The numbers that follow are not calculations or measurements: all are machine-learned estimates of what the specified method would give. Some random noise has been added.

Entry for the nearest-neighbour configuration of the H interstitial and the C-on-O substitution in polar orthorhombic HfO2: surrogate HSE06 defect binding energy (pair and separate parts all uncharged, positive means bound) = 3.49 eV.
Density functional theory with surrogate HSE06 puts the binding energy (neutral pair relative to its separate neutral parts, positive if bound) for a single C atom replacing Se adjacent to one Ta atom in an interstitial position in bulk 2H-WSe2 at about 3.48 eV.
We consider the nearest-neighbour configuration of a single Pt interstitial and an extra Ru atom between lattice sites in BAs, for which the surrogate HSE06 pair binding energy (neutral charge states, negative if unbound) is about 1.4 eV.
The neutral-pair binding energy obtained with surrogate HSE06 for the nearest-neighbour configuration of C substituting for O and As on the Ge sublattice in quartz-type GeO2 is 3.09 eV.
In this work, the binding energy (cost of moving the two defects far apart, all species neutral) for the V_Mo defect as a nearest neighbour of one B atom in place of a host Mo atom in monolayer MoSe2 at the surrogate HSE06 level is 1.6 eV.
If you need the pair binding energy (neutral charge states, negative if unbound) for a single O vacancy adjacent to substitutional Sc on the Y site in Y2O3 (Ia-3), surrogate HSE06 gives 0.9 eV.
Evaluating the binding energy (separated minus paired, all defects neutral) for the nearest-neighbour configuration of substitutional Pd on the Hf site and the V_Hf defect in monoclinic HfO2 with surrogate HSE06 gives 0.9 eV.
In this work, the binding energy (neutral pair relative to its separate neutral parts, positive if bound) for a complex of a vacant Al site and the Mg-on-Al substitution at nearest-neighbour separation in AlAs (F-43m) at the surrogate HSE06 level is 0.67 eV.
Surrogate HSE06 | the 1NN complex of an extra S atom between lattice sites with interstitial Na in Hf0.5Zr0.5O2 in hafnia's polar orthorhombic form, with Hf and Zr in alternate (001) planes | pairing energy (isolated neutral defects minus neutral pair, positive if bound) | 3.81 eV
